Estimates from a network trained on simulations:

ML-DFT-r2SCAN run on Cs₂SrCd₂S₄ (C2/m) finished: shear modulus = 14.6 GPa
ML-DFT-r2SCAN run on Dy₆Zn₂₃ (Fm3̄m) finished: shear modulus = 50 GPa
ML-DFT-r2SCAN run on MnRu₂Pt (I4/mmm) finished: shear modulus = 137 GPa
ML-DFT-r2SCAN run on Th₂C₂Sb (C2/c) finished: shear modulus = 44.8 GPa
ML-DFT-r2SCAN run on Ho6FeCo3Si6Ge2 (P4/m) finished: shear modulus = 76 GPa
ML-DFT-r2SCAN run on Cu2HgSnTeSe3 (P1) finished: shear modulus = 21.2 GPa
ML-r2SCAN+rVV10 run on GeS₂ (P6₃22) finished: shear modulus = 12.0 GPa
ML-DFT-r2SCAN run on TaW₂Mo (Immm) finished: shear modulus = 130 GPa
ML-DFT-r2SCAN run on La₁₀Si₁₇ (Imm2) finished: shear modulus = 50 GPa
ML-DFT-r2SCAN run on Ni₆OsAl (P4/mmm) finished: shear modulus = 106 GPa
ML-DFT-r2SCAN run on V₂Co₃Sn₂ (R3m) finished: shear modulus = 67 GPa
ML-DFT-r2SCAN run on Al₅In₄Ga₆As₁₅ (Cmc2₁) finished: shear modulus = 39.1 GPa
ML-DFT-r2SCAN run on Sc₄RuRh₃ (I4/mmm) finished: shear modulus = 69 GPa
ML-r2SCAN+rVV10 run on Hg(VO₃)F (Pnma) finished: shear modulus = 22.9 GPa
ML-r2SCAN+U run on Cr7TiO12 (P1) finished: shear modulus = 108 GPa
ML-r2SCAN+U run on Ba₄Ru₃VO₁₄ (C2) finished: shear modulus = 59 GPa
ML-DFT-r2SCAN run on Y₂MgRh₂ (P4/mbm) finished: shear modulus = 29.7 GPa
ML-DFT-r2SCAN run on BaCdI₄ (P3₁) finished: shear modulus = 5.2 GPa
ML-DFT-r2SCAN run on Hf₉Ir₄As (P6₃/mmc) finished: shear modulus = 55 GPa
ML-DFT-r2SCAN run on LiPb₂PtO₆ (P2₁/c) finished: shear modulus = 47.4 GPa
ML-DFT-r2SCAN run on LaSe4Ge6 (I-42m) finished: shear modulus = 16.5 GPa
ML-DFT-r2SCAN run on In₆GaTe₄PS₉ (Pc) finished: shear modulus = 12.3 GPa
ML-DFT-r2SCAN run on Y2MgC (P63/mmc) finished: shear modulus = 27.1 GPa
ML-DFT-r2SCAN run on Ag₄AuSn (Amm2) finished: shear modulus = 22.0 GPa